HfN(100)/BaO(100); ML-r2SCAN+rVV10 with HSE06 band edges (remark: this method failed a lab check); Schottky barrier Φn -0.22 eV
NbPt₂/CdSe(0001) Schottky contact; ML-r2SCAN with HSE06 band edges (remark: this method failed a lab check); Schottky barrier Φn -0.26 eV
AgTaO₃/PbSnₓTi₁₋ₓO₃ (x = 0.25) heterojunction, (001) orientation, at the in-plane lattice constant of LaLuO₃; an ML model of a dielectric-dependent hybrid+SOC (remark: this method failed a lab check); conduction-band offset (second layer minus the first layer) -0.40 eV
monoclinic zinc aluminum tantalum oxide (ZnAlTaO₅) (Cc, No. 9); ML-DFT-r2SCAN; heat of formation -2.78 eV atom⁻¹